crystal; symmetry; case; theory; remark; result
AlZr2Sc; Cmcm; -; ML-PBEsol + SOC; -; electron-phonon resistivity at 300 K 92 μΩ cm
BeSiAsP; Cc; Fe on Si's site, in the growth that favours it most; ML-r2SCAN with HSE06 band edges; further charges may be stable; formation energy for EF in the middle of the band gap 1.82 eV
NpY3La2S6; P-3m1; -; ML-r²SCAN; -; estimated band-gap energy 0.00 eV
AlBaZnO4; C2/m; -; ML-HSE06; -; electronic part of the relative permittivity (εel) 3.11
Mn2Sc4O9; Cm; -; ML-r2SCAN+U; -; electron effective mass m* 4.4 m0
interface of β-Al0.25In0.25Ga1.5O3 with β-Ga1.75In0.25O3, pseudomorphic on β-Al0.5In0.5GaO3(−201); -; -; an ML model of a dielectric-dependent hybrid + SOC; this method failed a lab check; band offset VBM(β-Al0.25In0.25Ga1.5O3) − VBM(β-In0.25Ga1.75O3) 0.02 eV
WC(10-11) (P-6m2)/MgO(100) (Fm-3m) interface; -; -; ML-r2SCAN+rVV10; this method failed a lab check; separation work 1.53 J/m^2
ZnBaF4; Cmc21; F vacancy (VF); ML-HSE06; further charges may be stable; (1+/0) CTL above the VBM 5.56 eV